Surrogate-model predictions

We ran estimated HSE06 on a pair made of Al incorporated on the Hf sublattice and P incorporated on the Hf sublattice in monoclinic HfO₂ (P2₁/c) (remark: shallow levels aren't counted) and found that its E_c − ε(+/0) is 4.92 eV.